Approximate values from a learned model for real and hypothetical materials (not calculations):

Compound; Space group; Case; Functional; Remark; Result
PtP4; P4_12_12; -; ML-r2SCAN; -; effective mass of electrons 0.76 m₀
P213 CoSi(111) on R-3c TeO3(01-12), fit 4; -; -; ML-r2SCAN+rVV10; this method failed a lab check; interface separation energy 4.58 J m-2
junction between KNb0.5Ta0.5O3 and PbGe0.75Zr0.25O3 on NaSbO3(001); -; -; an ML model of a dielectric-dependent hybrid+SOC; this method failed a lab check; conduction band discontinuity ΔE_c (positive if higher in PbZr0.25Ge0.75O3) 0.78 eV
GaTi6C4; Cmcm; carbon vacancy hopping, path: the easiest; ML-r2SCAN on a learned potential's paths; -; migration energy 3.50 eV
HfAlGa3BaN6; P1; -; ML-PBEsol; -; ε(0) 15.0
HfAgRbO3 (10-1) surface; P2_1/m; -; ML-r2SCAN; -; ionization energy 3.66 eV
B7H8Hg2O4; P-1; -; ML-HSE06; -; estimated VBM–CBM gap 2.09 eV
Ag2NpO10As2; C2/m; -; ML-r2SCAN; -; E_form -1.46 eV/atom
MnBaK2P2O8; P-3m1; -; ML-HSE06; -; estimated VBM–CBM gap 5.73 eV
Fm-3m Cu(110) on P63/mmc MoSe2(0001), fit 2; -; -; ML-r2SCAN+rVV10 with HSE06 band edges; this method failed a lab check; n-type barrier height 0.49 eV
K2PuHfTe4; P2/m; -; ML-HSE06; -; estimated VBM–CBM gap 0.00 eV
Bi2Mg2La3Sb2; C2/m; -; ML-r2SCAN+rVV10; -; E_form -1.03 eV/atom